Machine-learning estimates, not calculations

When cubic Laves phase PrPt$_{2}$ (110) covered by tetragonal ZrS (001) is calculated with estimated r²SCAN+rVV10, the work of separation is 1.46 J/m^2.
When P63/mmc InSe(0001) on Pnma YF3(101) is calculated with estimated r²SCAN+rVV10, the work of separation is 0.26 J/m^2.
We ran estimated r²SCAN+rVV10 on orthorhombic BaSi$_{2}$O$_{5}$ (100) covered by trigonal AgScSe$_{2}$ (10-12) and found that its work of separation is 0.56 J/m^2.
We ran estimated r²SCAN+rVV10 on cubic MgAl$_{2}$O$_{4}$ (110) covered by cubic PbS (110) and found that its work of separation is 0.87 J/m^2.
We ran estimated r²SCAN+rVV10 on SiC (110) [F-43m] covered by hexagonal Ti$_{2}$GaC (0001) (remark: this method failed a lab check: work of separation) and found that its work of separation is 4.5 J/m^2.
We ran estimated r²SCAN+rVV10 on kagome CoSn (10-10) covered by cubic CoAl (110) and found that its work of separation is 3.07 J/m^2.
When K(110) on W-ended WC(0001) (tungsten carbide structure) is calculated with estimated r²SCAN+rVV10 (remark: this method has passed no lab check, and failed one on pairs that react), the work of separation is 1.04 J/m^2.
We ran estimated r²SCAN+rVV10 on hexagonal CaIn$_{2}$P$_{2}$ (0001) covered by tetragonal PbClF (001) and found that its work of separation is 0.58 J/m^2.
We ran estimated r²SCAN+rVV10 on Pm-3m RuAl(100) on P42/mnm RuO2(100) and found that its work of separation is 3.74 J/m^2.
When Im-3m Li(110) on Fm-3m SnTe(100) is calculated with estimated r²SCAN+rVV10 (remark: this method failed a lab check: work of separation), the work of separation is 1.26 J/m^2.
We ran estimated r²SCAN+rVV10 on rhombohedral YOF (0001) covered by CsCl-type HoHg (111) (remark: this method failed a lab check: work of separation) and found that its work of separation is 0.87 J/m^2.
We ran estimated r²SCAN+rVV10 on the diamond-type C (110)–Pt$_{3}$Sn (111) interface (remark: this method failed its lab check) and found that its work of separation is 3.09 J/m^2.